Estimated by a model fitted to DFT

crystal; functional; remark; result
SrZnF4(001)/magnesium tungstate (010) stack; estimated r2SCAN+rVV10; -; work of separation (WoS) 0.84 J/m²
Al-terminated 211 MAX-type Ti2AlN(0001)/rhenium(0001) interface; estimated r2SCAN+rVV10; this method has passed no lab check, and failed one on pairs that react; interfacial cleavage energy 3.98 J/m²